SiO2(101) [I-42d]/anti-Ruddlesden–Popper Ca4Bi2O(001) stack, lattice match 2 by ML-r2SCAN+rVV10 (remark: this method failed a lab check) → work of interfacial separation 1.73 J/m^2
Fm-3m SrO(100) on Fm-3m TiC(100) by ML-r2SCAN+rVV10 (remark: this method failed a lab check) → work of interfacial separation 0.78 J/m^2
hexagonal BeO(10-10)/hexagonal Hf(0001) stack, lattice match 2 by ML-r2SCAN+rVV10 (remark: this method failed a lab check) → work of interfacial separation 1.87 J/m^2
perovskite YCrO3(001)/orthorhombic Pb3O4(100) stack by ML-r2SCAN+rVV10 (remark: this method failed a lab check) → work of interfacial separation 1.59 J/m^2
fcc Al(111)/cubic YB6(110) stack by ML-r2SCAN+rVV10 (remark: this method failed a lab check) → work of interfacial separation 2.14 J/m^2
I-42d MgGeAs2(001) on Pmna PdP2O6(010) by ML-r2SCAN+rVV10 (remark: this method failed a lab check) → work of interfacial separation 1.24 J/m^2
cubic Pd3Sn(111)/orthorhombic AlTaO4(001) stack by ML-r2SCAN+rVV10 (remark: this method failed a lab check) → work of interfacial separation 0.86 J/m^2
P-62m CaP(10-10) on Fm-3m SrO(100) by ML-r2SCAN+rVV10 (remark: this method failed a lab check) → work of interfacial separation 0.91 J/m^2